Estimates, from a fitted model

For each compound: ML-estimated enthalpy of formation [eV/atom]; ML-estimated bulk modulus [GPa]
CsC3 (I4/mcm) 0.12 21.0
Ba3GeBr2 -1.7 25.3
In3Ti -0.18 76
MnSr2N3 (Immm) -0.9 86
NdNaRb2Cl6 -2.4 19.6
Bi4K2O7 -1.4 29.1
Ag7Ti2 (Cmcm) -0.01 109
CuCs4O3 -1.3 27.0
Mn0.05Co0.95As2.92 -0.25 126
Sr6KH5N4 -0.73 46.4
SrBiTe2F -1.6 39.3
Hf6MnO13 -3.7 199
NbPt -0.62 245
GdV 0.02 60
Si2Ga3Cl8Br9 -1.2 10.1
YbGe3 -0.45 75
NaClF4 -1.5 17.6
Co2TePd -0.12 123
MgPdO3 (R-3) -1.6 167
NiScCl5 -1.8 20.4
B9Ru13 -0.27 312
Sm6Zn23 -0.38 74
ErCo0.9Cu0.1O2.968 -2.6 204